Q: What does ML-HSE06 give for F on O's site in CuMgVO4 (space group Cmcm) (remark: further charges may be stable)?
A: The (0/+1) defect level above the top of the valence band is 0.95 eV.

Q: What does ML-HSE06 give for Br_S in BaPdS2 (space group Cmcm, No. 63) (remark: further charges may be stable)?
A: The (0/+1) defect level above the top of the valence band is 1.06 eV.

Task: estimate the ML-DD-RSH-CAM result for P_S in Zn3AsPS8 (space group C2, No. 5) (remark: further charges may be stable).
Answer: (0/+1) defect level above the top of the valence band 1.11 eV

Q: What does ML-HSE06 give for V_O in H11C7NO5 (space group C2/m, No. 12) (remark: further charges may be stable)?
A: The (0/+1) defect level above the top of the valence band is 1.59 eV.

Task: estimate the ML-r²SCAN+rVV10 with HSE06 band edges result for Sn on As's site in YAsSe3 (space group P21/m) (remark: further charges may be stable).
Answer: (0/+1) defect level above the top of the valence band 0.42 eV

Q: What does ML-DD-RSH-CAM give for V_Se in Ag2Se3 (space group Cmc2_1, No. 36) (remark: further charges may be stable)?
A: The (0/+1) defect level above the top of the valence band is 0.30 eV.

Task: estimate the ML-DD-RSH-CAM result for Ni on Te's site in Li8N2Te (space group I41md) (remark: further charges may be stable).
Answer: (0/+1) defect level above the top of the valence band 1.08 eV

Q: What does ML-HSE06 give for Ho_Au in gold(III) oxide (Au2O3) (space group Fdd2, No. 43) (remark: further charges may be stable; 4f levels left out)?
A: The (0/+1) defect level above the top of the valence band is 0.44 eV.

Q: What does ML-HSE06 give for F_O in SrHg5O6 (space group C2/m, No. 12) (remark: further charges may be stable)?
A: The (0/+1) defect level above the top of the valence band is 1.65 eV.

Task: estimate the ML-r²SCAN+rVV10 with HSE06 band edges result for Br_O in alphaII-vanadyl phosphate (remark: further charges may be stable).
Answer: (0/+1) defect level above the top of the valence band 1.75 eV

Task: estimate the ML-r²SCAN+rVV10 with HSE06 band edges result for La on Ca's site in CaHg3Te4 (space group P-43m) (remark: further charges may be stable).
Answer: (0/+1) defect level above the top of the valence band 0.85 eV

Task: estimate the ML-HSE06 result for F_Te in Si19Te8 (space group R3c, No. 161) (remark: further charges may be stable).
Answer: (0/+1) defect level above the top of the valence band 0.95 eV